All results below come from a machine-learned surrogate that estimates what the named method would give; none is a calculation or measurement. Some random noise has been added.

The minimum segregation energy (interface minus semiconductor interior, at the most favourable site) that surrogate r2SCAN assigns to a single Hf interstitial where Hf5Si3 meets Ge(001) (remark: an idealized interface) is about -3.03 eV.
At the surrogate r2SCAN level, the dopant segregation energy (best interface site relative to the semiconductor interior, negative if the interface is preferred) for one H atom in an interstitial position at the plane of contact between Ni3Ge (Cu3Au type) and SiGe(001) (remark: an idealized interface) is -0.73 eV.
With the surrogate r2SCAN functional, the interface segregation energy (lowest-energy interface site minus semiconductor bulk site) for the Nb6C5/Si(111) heterointerface hosting S occupying one Si site (remark: an idealized interface) works out to -2.7 eV.
Turning to an interface between Ir and SiGe(110) containing Nb at an interstitial site (remark: an idealized interface), the surrogate r2SCAN segregation energy per dopant atom amounts to -2.8 eV.
The table lists the surrogate r2SCAN best-site segregation energy (interface minus semiconductor interior) for one In atom in place of a host Si atom located at the Si(111)/TaB2 boundary (remark: an idealized interface) as -1.45 eV.
For the best-site segregation energy (interface minus semiconductor interior) of a single Ge atom replacing Si at the boundary between Si(001) and a film of Co (remark: an idealized interface), surrogate r2SCAN yields -0.2 eV.
The short answer is that the surrogate r2SCAN segregation energy (minimum dopant energy over interface sites minus its energy within the semiconductor) for a single W interstitial placed at the Pd2Si-on-Ge(111) interface (remark: an idealized interface) is -3.0 eV.
Note on a substitutional S atom sitting between the TaGe2 (CrSi2 type) film and the Si(001) surface (remark: an idealized interface): energy of segregation (dopant at the optimal interface site minus dopant in the semiconductor) with surrogate r2SCAN is -1.9 eV.
Q: What is the surrogate r2SCAN energy of segregation (dopant at the optimal interface site minus dopant in the semiconductor) for a single S interstitial at the interface that Ge(001) forms with Au (remark: an idealized interface)? A: -1.2 eV.
The bulk-to-interface segregation energy for the Ta interstitial in the interfacial region of Sn/Si(110) (remark: an idealized interface), according to surrogate r2SCAN, is -1.5 eV.
